crystal	symmetry	system	functional	energy to exchange two nearby atoms [eV]
Hf3 Si2	#127	Hf_Si + Si_Hf antisite pair, charge: 0	ML-DFT (r2SCAN)	5.25
Bi4 S3 Sb4 Se9	#62	Bi_Sb + Sb_Bi antisite pair, charge: 0	ML-r2SCAN+rVV10	0.02
Y3TiO6	Ia-3	Ti and Y on each other's sites, charge: 0	ML-DFT (r2SCAN)	0.37
Hf1 Mg2 Rh4 Ti1	#1	Ti_Rh + Rh_Ti antisite pair, charge: 0	ML-DFT (r2SCAN)	1.79
Bi1 K2 Sc1 Se4	#10	Sc_K + K_Sc antisite pair, charge: 0	ML-r2SCAN+rVV10	1.79
Fe2Si2O7	Fd-3m	Fe and Si on each other's sites, charge: 0	ML-DFT (r2SCAN)	1.68
titanium monosilicide	#62	Si_Ti + Ti_Si antisite pair, charge: 0	ML-DFT (r2SCAN)	4.82
Zr11Fe2C2N19	P3m1	C and Fe on each other's sites, charge: 0	ML-DFT (r2SCAN)	1.78
cubic Laves phase LaIr$_{2}$	-	Ir_La + La_Ir antisite pair, charge: 0	ML-DFT (r2SCAN)	4.89
HfTi2O6	P2/c	Hf and O on each other's sites, charge: 0	ML-DFT (r2SCAN)	9.12
Ac1 Cu3 W4	#121	Cu_Ac + Ac_Cu antisite pair, charge: 0	ML-DFT (r2SCAN)	3.95
HfAu4	I4/m	Au and Hf on each other's sites, charge: 0	ML-DFT (r2SCAN)	1.83
Al12 As8 Hf1 O40	#2	As_Hf + Hf_As antisite pair, charge: 0	ML-DFT (r2SCAN)	2.36
GaTaO4	P3121	Ta and Ga on each other's sites, charge: 0	ML-DFT (r2SCAN)	2.20
Ag1 F6 Ir1	#2	Ag_Ir + Ir_Ag antisite pair, charge: 0	ML-DFT (r2SCAN)	2.35
Cu3NiO(VO4)2	P21/c	Cu and Ni on each other's sites, charge: 0	ML-r2SCAN+U	0.34
Ba2 Sr1 Zn1	#99	Ba_Zn + Zn_Ba antisite pair, charge: 0	ML-DFT (r2SCAN)	1.58
Ca7CuTi2O12	C2	Ca and Cu on each other's sites, charge: 0	ML-DFT (r2SCAN)	0.27
hafnium digermanide	#180	Ge_Hf + Hf_Ge antisite pair, charge: 0	ML-DFT (r2SCAN)	3.53
NiPd5Pt2	I4/mmm	Pt and Ni on each other's sites, charge: 0	ML-DFT (r2SCAN)	-0.03
C$_{12}$H$_{17}$N$_{3}$O$_{2}$S	#7	H_S + S_H antisite pair, charge: 0	ML-DFT (r2SCAN)	0.95
Gd4 O9 Sr3	#146	Sr_Gd + Gd_Sr antisite pair, charge: 0	ML-DFT (r2SCAN)	0.53
Rb2CdSiO4	C2221	Cd and Si on each other's sites, charge: 0	ML-DFT (r2SCAN)	3.37
Ga1 O5 Rh1 Zr1	#55	Rh_O + O_Rh antisite pair, charge: 0	ML-r2SCAN+U	6.45